P63/mmc Ta4AlC3(0001) on Cmcm CaAg(010) by ML-r2SCAN+rVV10 → contact potential 2.1 eV
Pmmn Cu3Al(100) on Fm-3m TaN(100) by ML-r2SCAN+rVV10 → contact potential 1.8 eV
Pt (100)/CoSi (100) stack by ML-r2SCAN+rVV10 → contact potential 1.2 eV
Co2MnAl (110)/TiGa3 (001) stack, lattice match 4 by ML-r2SCAN+rVV10 → contact potential 0.5 eV
Hf3Te2 (001)/TiAl3 (112) stack by ML-r2SCAN+rVV10 → contact potential -0.1 eV
P63/mmc PtSb(10-10) on Pm-3m VIr3(111), fit 4 by ML-r2SCAN+rVV10 → contact potential -0.8 eV
TiH2 (101)/Nb (110) stack by ML-r2SCAN+rVV10 → contact potential -0.6 eV
P6/mmm NbB2(0001) on Fm-3m CoSi2(110), fit 4 by ML-r2SCAN+rVV10 → contact potential -0.3 eV
TiW (110) [bcc (110)]/TaN (10-10) [P-6m2] stack by ML-r2SCAN+rVV10 → contact potential -0.8 eV
CoPt (101)/Zr (0001) stack by ML-r2SCAN+rVV10 → contact potential 0.7 eV
YMg (110)/Al (110) stack by ML-r2SCAN+rVV10 → contact potential -0.4 eV
ScNi2 (100)/VIr3 (110) stack by ML-r2SCAN+rVV10 → contact potential -0.5 eV
Mo5Si3 (101)/TaN (10-11) [P-6m2] stack by ML-r2SCAN+rVV10 → contact potential 0.3 eV
NbPd3 (001)/ZrAl3 (001) stack by ML-r2SCAN+rVV10 → contact potential 0.5 eV
ZrMo2 (100)/InTe (100) stack by ML-r2SCAN+rVV10 → contact potential -0.8 eV
Mo (100)/LaMg (100) stack by ML-r2SCAN+rVV10 → contact potential 1.3 eV
W2B (101)/NdZn (111) stack by ML-r2SCAN+rVV10 → contact potential 1.0 eV
PrH2 (111)/Ca (110) stack by ML-r2SCAN+rVV10 → contact potential -0.1 eV
TaSb2 (10-1)/TaSe3 (10-2) stack by ML-r2SCAN+rVV10 → contact potential -0.4 eV
Ta5Ge3 (101)/hexagonal C (0001) stack by ML-r2SCAN+rVV10 → contact potential -0.2 eV
Pm-3n V3Sb(100) on I4/mcm Co2B(211) by ML-r2SCAN+rVV10 → contact potential -1.5 eV
ZrSiS (001)/LaRh (111) stack, lattice match 3 by ML-r2SCAN+rVV10 → contact potential 1.8 eV
I4/mcm Co2B(110) on P63/mmc Ca(10-10) by ML-r2SCAN+rVV10 → contact potential 1.9 eV
TaRu (101)/Bi3Se4 (0001) stack by ML-r2SCAN+rVV10 → contact potential -0.1 eV
FePt (001)/Zr (0001) stack by ML-r2SCAN+rVV10 → contact potential 0.6 eV
Zr3AlN (021)/Nb2Se3 (10-1) stack by ML-r2SCAN+rVV10 → contact potential -0.8 eV
SrPd5 (10-10)/WC (10-10) stack by ML-r2SCAN+rVV10 → contact potential -0.4 eV
MoP (10-10)/Nb3Te (100) stack by ML-r2SCAN+rVV10 → contact potential 1.7 eV
Cr2AlC (0001)/Pt2Si (112) stack by ML-r2SCAN+rVV10 → contact potential -0.6 eV
CrO2 (101)/TaSb (001) [I41md] stack by ML-r2SCAN+rVV10 → contact potential 1.6 eV
NbSe2 (0001)/Li (110) stack by ML-r2SCAN+rVV10 → contact potential 2.5 eV
TiRu (100)/Ti3AlC2 (0001) stack by ML-r2SCAN+rVV10 → contact potential -0.7 eV